CsCu3S2 (P-3m1, trigonal); ML-r²SCAN; electronic contribution to the dielectric constant from r2SCAN: 4.8